# Values estimated by a neural network for materials that may not exist (not calculations)

[ML-r2SCAN+rVV10] Al (aluminium) [C2/m], dilute solid solution of silicon: heat of solution from its element = 0.68 eV
[ML-r2SCAN on a learned potential's paths] Y5Ge6 [Cmcm], Ge migration by the interstitial mechanism, path: the easiest: migration barrier = 0.49 eV
[ML-r2SCAN] MoIr3 on AlGaAs2(110): interface energy = 1.21 J/m²
[ML-r2SCAN+rVV10] Ba3ZnSn2Ir2 [P-1]: plasma frequency = 2.32 eV
[ML-r2SCAN] Hf2Ga2Al3 [C2/m]: predicted band gap = 0.00 eV
[ML-r2SCAN+rVV10] rhombohedral Bi2Se3(0001) on top of rhombohedral Bi4Te3(01-15) (remark: this method failed a lab check): work of separation = 0.33 J/m²
[ML-HSE06 with spin-orbit coupling where it matters, averaged at 300 K] MgBeTe2 [Pmc21]: mean hole mass in HSE06 = 0.56 mₑ
[ML-r2SCAN] Y3IrIn5 [P-62m]: energy of formation = -0.70 eV per atom
[ML-r2SCAN+rVV10] Sr4Cu4TeP3 [P4/mmm]: bulk modulus = 61 GPa
[ML-r2SCAN+rVV10 with HSE06 band edges] hexagonal Ru(10-10) on a tetragonal Ba2OTe(001) substrate (remark: this method failed a lab check): electron barrier = 0.21 eV
[ML-r2SCAN] Y3CuGeSe7 [P6_3]: static permittivity = 16.5
[ML-r2SCAN with HSE06's shift] amorphous W-Ta-O (cation ratio W:Ta = 96:4) (remark: a learned potential made the glass; this method failed a lab check): predicted Tauc gap = 3.91 eV
[ML-r2SCAN] NH4OCN [Cm]: electronic permittivity = 2.41
[ML-r2SCAN] Ba2LaTaO6(001) [I4/m]: surface energy = 0.99 J/m²
[ML-HSE06] TlCu2Te3 [C2/m]: predicted band gap = 0.00 eV
[ML-r2SCAN] HfGe2O6(11-1) [C2/c], from the bulk band edges: ionization potential = 8.68 eV
[ML-r2SCAN, quasi-harmonic to first order] GaP12 [Fm-3m]: mean linear thermal expansion at 300 K by r2SCAN = 12.2 10⁻⁶/K
[ML-r2SCAN+rVV10 with HSE06 band edges] Tm6Mg2Cd3S14 [P-1], Cd_i center (remark: further charges may be stable; 4f levels left out): transition level above valence band (+1/0) = 2.54 eV
[ML-r2SCAN with hybrid band edges] amorphous Nb0.8Sc0.2O2.3 on GaN (remark: a learned potential made the glass; this method failed a lab check): electron barrier = 0.95 eV
[ML-r2SCAN] Ti3Zn2 [P4/mmm]: plasma frequency = 2.99 eV
[ML-r2SCAN] Ca8Mn7Al48Fe [I4_1/amd]: plasma frequency = 2.01 eV
[ML-RPBE] TiCuGe2(112) [P4/nmm]: adsorption energy of O by RPBE = -0.75 eV
[ML-r2SCAN+D3] amorphous S-Sb-Ge (36 at.% Sb and 26 at.% Ge, balance S) (remark: a learned potential made the glass): predicted gap without tail states = 1.26 eV
[ML-r2SCAN with HSE06's shift] amorphous silicon phosphorus boron titanium oxide (Si0.53P0.35B0.07Ti0.05O2.14) (remark: a learned potential made the glass; this method failed a lab check): predicted Tauc gap = 4.79 eV
[ML-r2SCAN] ZrPdCu4 [P63mc]: energy of formation = -0.30 eV per atom
[ML-r2SCAN+rVV10] O11H14N4 [P-1]: mean electron mass = 17.0 electron masses
[ML-r2SCAN] Bi2MgO6 [P-31m]: predicted band gap = 0.97 eV
[ML-r2SCAN with HSE06 band edges] RhBi–4H-SiC(0001) interface (remark: this method failed a lab check): electron barrier = 1.31 eV
[ML-r2SCAN] Se2Ta2AuSb [I-42d]: shear modulus = 32.9 GPa
[ML-r2SCAN+D4] AgHgBr3(100) [P2_1/m]: surface energy = 0.15 J/m²
[ML-r2SCAN+rVV10] K18SbP5(0001) [P-6m2]: ionization potential = 1.86 eV
[ML-r2SCAN] NiMg/amorphous SiO2 (remark: a learned potential made the glass; this method failed a lab check): effective work function = 3.37 eV